Output of a DFT surrogate for known or invented materials.

When C8H7O2CsSb (P21/c) is calculated with ML-r2SCAN+rVV10, the bulk modulus B is 12.4 GPa.
When trigonal ordered Ga$_{0.125}$Al$_{0.875}$P (P3m1) is calculated with ML-DFT-r2SCAN, the bulk modulus B is 90 GPa.
We ran ML-DFT-r2SCAN on cubic Cu$_{4}$YSi$_{6}$ (I$\bar{4}$3m) and found that its bulk modulus B is 116 GPa.
When orthorhombic SnMnBaS$_{4}$ (Fdd2) is calculated with ML-r2SCAN+rVV10, the bulk modulus B is 34.5 GPa.
When rhombohedral Zn$_{3}$Ni$_{2}$Ti$_{3}$ (R$\bar{3}$m) is calculated with ML-DFT-r2SCAN, the bulk modulus B is 136 GPa.
When rhombohedral Ni$_{2}$Co$_{3}$Te (R$\bar{3}$m) is calculated with ML-DFT-r2SCAN, the bulk modulus B is 86 GPa.
We ran ML-DFT-r2SCAN on trigonal Pt$_{4}$Ru$_{8}$VAlLu$_{2}$ (P3m1) and found that its bulk modulus B is 238 GPa.
We ran ML-DFT-r2SCAN on cubic Ga$_{3}$CoYGe (Pm$\bar{3}$m) and found that its bulk modulus B is 97 GPa.
When monoclinic Hf$_{2}$N$_{2}$Te (P2$_{1}$/m) is calculated with ML-r2SCAN+rVV10, the bulk modulus B is 110 GPa.
We ran ML-DFT-r2SCAN on orthorhombic Be$_{8}$BCl$_{3}$F$_{16}$ (Imm2) and found that its bulk modulus B is 21.3 GPa.
We ran ML-DFT-r2SCAN on triclinic Cu$_{8}$Be$_{7}$VSb$_{16}$ (P1) and found that its bulk modulus B is 69 GPa.
We ran ML-DFT-r2SCAN on Au3BS2 (P-3m1) and found that its bulk modulus B is 42.7 GPa.
We ran ML-r2SCAN+rVV10 on trigonal BSi$_{3}$Se$_{5}$ (P3m1) and found that its bulk modulus B is 34.1 GPa.
When Mg2Zr2BiAsN2 (Pca21) is calculated with ML-DFT-r2SCAN, the bulk modulus B is 93 GPa.
We ran ML-r2SCAN+rVV10 on UNiAs2 (P4/nmm) and found that its bulk modulus B is 113 GPa.
When AlCo2Ni (P4/mmm) is calculated with ML-DFT-r2SCAN, the bulk modulus B is 183 GPa.
We ran ML-DFT-r2SCAN on rhombohedral Cu$_{2}$YCaSrSi$_{2}$S (R3m) and found that its bulk modulus B is 71 GPa.
When tetragonal IrHfAg$_{2}$O$_{5}$ (P4$_{2}$/mcm) is calculated with ML-r2SCAN+U+rVV10, the bulk modulus B is 135 GPa.
We ran ML-DFT-r2SCAN on orthorhombic AgSr$_{2}$Ba (Pnma) and found that its bulk modulus B is 15.1 GPa.
We ran ML-r2SCAN+rVV10 on Sr2CaTi3O9 (P4/mmm) and found that its bulk modulus B is 192 GPa.
We ran ML-DFT-r2SCAN on GdAm2O4 (R-3m) and found that its bulk modulus B is 131 GPa.
When cubic Pd$_{8}$Al$_{15}$Nb$_{9}$Ti$_{16}$ (Pm$\bar{3}$m) is calculated with ML-DFT-r2SCAN, the bulk modulus B is 148 GPa.
We ran ML-r2SCAN+rVV10 on monoclinic TiTe$_{2}$O$_{6}$ (P2$_{1}$) and found that its bulk modulus B is 43.6 GPa.
When cubic HgCu$_{3}$O (Pm$\bar{3}$m) is calculated with ML-r2SCAN+rVV10, the bulk modulus B is 136 GPa.
When monoclinic Al$_{4}$La$_{2}$Ge$_{4}$O$_{17}$ (P2/c) is calculated with ML-r2SCAN+rVV10, the bulk modulus B is 130 GPa.
When La2Pt2Si3 (C2/m) is calculated with ML-DFT-r2SCAN, the bulk modulus B is 113 GPa.
When orthorhombic Zn$_{2}$BaO$_{3}$ (Pmmn) is calculated with ML-DFT-r2SCAN, the bulk modulus B is 112 GPa.
When tetragonal Ga$_{2}$AgPS$_{2}$ (I$\bar{4}$m2) is calculated with ML-r2SCAN+rVV10, the bulk modulus B is 78 GPa.
We ran ML-DFT-r2SCAN on Ti16Mn3Ga2Si (C2/m) and found that its bulk modulus B is 115 GPa.
We ran ML-DFT-r2SCAN on orthorhombic GaAg$_{4}$Sr (Cmmm) and found that its bulk modulus B is 70 GPa.
When orthorhombic Ga$_{3}$PdCaSr (Fmmm) is calculated with ML-DFT-r2SCAN, the bulk modulus B is 54 GPa.
We ran ML-r2SCAN+rVV10 on tetragonal Ga$_{2}$NiRh (P4$_{2}$22) and found that its bulk modulus B is 192 GPa.